Every entry in this file is a machine-learned estimate of what the listed functional would return, not a calculated or measured result. Some random noise has been added.

At the ML-estimated DFT-r2SCAN level, the interface segregation energy (referenced to the dopant inside the semiconductor, negative if the best interface site attracts it) for the Sc_i defect at the plane of contact between Re (hcp) and Si(110) (remark: an idealized interface) is -2.38 eV.
As for the CuPd(110)-on-PbF$_2$(111) interface carrying 0.80 ML of chlorine (remark: this method failed a lab check: a work of adhesion's change between two substrates), the relaxed work of separation (cost per unit area of detaching the film, with the impurity on the more favourable face) with ML-estimated r2SCAN+rVV10 comes out at 0.56 J/m2.
Modelling an interstitial chlorine atom at the interface between Ru and Si(110) (remark: an idealized interface) with ML-estimated DFT-r2SCAN, one finds that the dopant segregation energy (best interface site relative to the semiconductor interior, negative if the interface is preferred) is about -1.73 eV.
As for Nb$_2$O$_5$(111) coated with W(110), with nitrogen at 0.93 monolayer coverage at the boundary (remark: this method failed a lab check: a work of adhesion's change between two substrates), the relaxed work of separation (cost per unit area of detaching the film, with the impurity on the more favourable face) with ML-estimated r2SCAN+rVV10 comes out at 0.78 J/m2.
The ML-estimated DFT-r2SCAN data give the relaxed work of separation for Re(0001) on Hf-ended SrHfO$_3$(010) with 0.80 ML of manganese trapped beneath the film (remark: not checked against measurements) as about 2.4 J/m2.
For a monovacancy with one Be and three Te substituted in its first shell in Ge, the total association energy (energy released when the vacancy and all dopants come together, all species neutral) expected from ML-estimated DFT-HSE06 is 7.76 eV.
The ML-estimated DFT-HSE06 functional places the association energy for neutral pair from neutral constituents (positive = bound) for Be on Ge's site next to interstitial Hf in diamond-cubic Ge (Fd-3m) at 1.9 eV.
With exchange and correlation described by ML-estimated DFT-r2SCAN, the minimum segregation energy (interface minus semiconductor interior, at the most favourable site) for the ErSi/Ge(110) interface with a substitutional phosphorus atom (remark: an idealized interface) is -1.5 eV.
Within ML-estimated DFT-HSE06, the binding energy of the complex for neutral defects (isolated defects minus complex) for substitutional calcium on the germanium site neighboring an interstitial fluorine atom in zincblende Si₀.₅Ge₀.₅ (compositionally ordered alloy) comes to about 2.2 eV.
